Compound & Symmetry & System & Theory & Remark & (0/-) CTL above the VBM [eV] \\
\hline
Mo₂SeO₃ & P3m1, #156 & O on the Mo site (OMo) & ML-r2SCAN+rVV10 with HSE06 band edges & further charges may be stable & 0.86 \\
Ag₃HgVO₄ & P1, #1 & missing Ag atom (Va_{Ag}) & ML-r2SCAN with HSE06 band edges & further charges may be stable & 0.31 \\
La₂YMgSiN₅ & P1̄, #2 & B-on-Si substitution (BSi) & ML-r2SCAN with HSE06 band edges & further charges may be stable & 0.35 \\
Al₃SiBCN₄ & P3m1, #156 & In-on-Al substitution (InAl) & ML-DFT-HSE06 & further charges may be stable & 3.99 \\
Rb4ZnAs2 & R-3m & Rb vacancy & ML-r2SCAN+rVV10 with HSE06 band edges & further charges may be stable & 0.54 \\
BeCdSnGeP₄ & P1̄, #2 & Ga-on-Sn substitution (GaSn) & ML-r2SCAN with HSE06 band edges & further charges may be stable & 0.03 \\
Cu2BaSiTe2S2 & Fmm2 & Cu vacancy & ML-r2SCAN with HSE06 band edges & further charges may be stable & 0.04 \\
BaGa₄O₇ & Pmn2₁, #31 & Ni-on-Ga substitution (NiGa) & ML-DFT-HSE06 & further charges may be stable & 2.31 \\
Ca₆Bi₂AsP & P2₁/c, #14 & Ag-on-Ca substitution (AgCa) & ML-DFT-HSE06 & further charges may be stable & 0.35 \\
zinc tin phosphide (ZnSnP₂) & I4̄2d, #122 & P self-interstitial (Pᵢ) & ML-r2SCAN+rVV10 with HSE06 band edges & further charges may be stable & 1.16 \\
CdGa₄P₄S & R3m, #160 & N-on-S substitution (NS) & ML-r2SCAN with HSE06 band edges & further charges may be stable & 0.04 \\
magnesium selenite (MgSeO₃) & Pnma, #62 & N-on-O substitution (NO) & ML-DFT-HSE06 & further charges may be stable & 2.11 \\
MgHf2O5 & Cmcm & N on O's site & ML-r2SCAN with HSE06 band edges & further charges may be stable & 2.15 \\
magnesium orthosilicate (Mg₂SiO₄) & P3̄m1, #164 & Fe-on-Mg substitution (FeMg) & ML-DFT-HSE06 & further charges may be stable & 5.94 \\
CrAsTe & P2₁3, #198 & H interstitial (Hᵢ) & ML-r2SCAN with HSE06 band edges & further charges may be stable & 0.78 \\
Ba2Ga6O11 & Pnnm & C on O's site & ML-r2SCAN with HSE06 band edges & further charges may be stable & 2.74 \\
Ba₄Sb₆O₁₉ & P6₃, #173 & Sb on the Ba site (SbBa) & ML-r2SCAN with HSE06 band edges & further charges may be stable & 2.82 \\
diamond (carbon) & - & Mg on a lattice site (MgC) & ML-DFT-r2SCAN & further charges may be stable & 1.97 \\
BeCdSn₂As₄ & I4̄, #82 & Cr-on-Be substitution (CrBe) & ML-DFT-HSE06 & further charges may be stable & 0.71 \\
Cd2TeS & I-42d & Li on Cd's site & ML-r2SCAN+rVV10 with HSE06 band edges & further charges may be stable & 0.12 \\
RuP3 & P-1 & Ga on P's site & ML-r2SCAN with HSE06 band edges & further charges may be stable & 0.53 \\
SrGeTeO₆ & P312, #149 & N-on-O substitution (NO) & ML-r2SCAN with HSE06 band edges & further charges may be stable & 3.16 \\
Cu₄SnP₁₀ & R3m, #160 & C-on-P substitution (CP) & ML-r2SCAN with HSE06 band edges & further charges may be stable & 0.05 \\
Cs₄VSe₄ & P4̄3n, #218 & Sb-on-Se substitution (Sb_{Se}) & ML-DFT-HSE06 & further charges may be stable & 1.30 \\